Task: estimate the ML-r2SCAN with HSE06 band edges result for CrPt3 in contact with GaN (0001) (remark: this method failed a lab check).
Answer: n-type barrier height 1.48 eV

Task: estimate the ML-r²SCAN result for Ir at infinite dilution in hcp W.
Answer: heat of solution with respect to the pure elemental solute 0.06 eV

Task: estimate the ML-r²SCAN result for the (111) facet of Rb3Zn2F7 (rubidium zinc fluoride) (Cmc21).
Answer: surface energy per unit area 0.40 J/m2

Q: What does ML-r²SCAN give for GdZnSbO (P4/nmm)?
A: The effective hole mass is 0.313 mₑ.

Q: What does ML-r2SCAN+rVV10 give for the Pb (111)–single-layer arsenene interface?
A: The unrelaxed interfacial cleavage energy is 0.41 J/m2.

Q: What does ML-r²SCAN give for Zr in contact with AlP (001)?
A: The interface energy is -0.99 J/m2.

Q: What does ML-r2SCAN+rVV10 give for Gd5RuAl4 intermetallic (I4/m)?
A: The compression modulus is 69 GPa.

Q: What does ML-r2SCAN+rVV10 with HSE06 band edges give for the monoclinic NbAs2 (20-1)/orthorhombic SrGa2Te4 (010) interface (remark: this method failed a lab check)?
A: The n-type barrier height is 0.46 eV.

Q: What does ML-r²SCAN give for LaCu2GeSi (I4mm)?
A: The modulus of elasticity in shear is 68 GPa.

Q: What does ML-HSE06 give for Sr2CaSe3 (strontium calcium selenide) (Immm)?
A: The predicted E_g is 3.07 eV.

Q: What does ML-r²SCAN give for the (110) facet of Na6NiBr8 (sodium nickel bromide) (Fm-3m)?
A: The surface energy per unit area is 0.25 J/m2.

Task: estimate the ML-r²SCAN result for the bismuth–tantalum anti-site defect pair in Bi7TaSi8O28 (P1) (charge: 0).
Answer: energy cost of swapping two nearby atoms 1.06 eV

Task: estimate the ML-HSE06 result for an O vacancy (VO) in H28C30BrN5O2 (P-1) (remark: further charges may be stable).
Answer: (+1/0) donor level above the valence band 0.61 eV

Q: What does ML-r²SCAN give for LaNi2Sb2 (lanthanum nickel antimonide) (P4/nmm)?
A: The plasma frequency ω_p is 3.64 eV.

Task: estimate the ML-r2SCAN+rVV10 result for ferroelectric orthorhombic ZrO2 (110) deposited on tetragonal V3B2 (201) (remark: this method failed a lab check).
Answer: work of separation per unit area 2.53 J/m2

Task: estimate the ML-r2SCAN+rVV10 result for Ba6H11Cl3O2 (P-1).
Answer: effective hole mass 3.6 mₑ

Q: What does ML-r²SCAN give for Tb2TlFe4Mo5 intermetallic (Cm)?
A: The E_form is 0.08 eV/atom.

Q: What does ML-r2SCAN+rVV10 give for Pb3MgSeS3 (I-43m)?
A: The effective hole mass is 0.40 mₑ.

Q: What does ML-r2SCANh give for AsSe2 (C2) (remark: without LO-TO splitting)?
A: The maximum zone-center phonon frequency (no LO-TO splitting) is 292 cm^-1.

Task: estimate the ML-r²SCAN result for the (31-2) surface of Ti4OS4 (C2/m).
Answer: work function φ 3.76 eV

Task: estimate the ML-HSE06 result for a-Sr0.42Al0.37Si0.21Ox (remark: a learned potential made the glass).
Answer: predicted E_g including tail states 5.02 eV

Task: estimate the ML-r²SCAN result for Al9Mo4Ge (aluminum molybdenum germanide) (P63/mmc).
Answer: predicted E_g 0.00 eV

Task: estimate the ML-r2SCAN+U+rVV10 result for CaEuFeN2 (calcium europium iron nitride) (P1).
Answer: predicted E_g 0.10 eV

Task: estimate the ML-r2SCAN+rVV10 result for KTlSiSe3 (C2/m).
Answer: effective hole mass 1.05 mₑ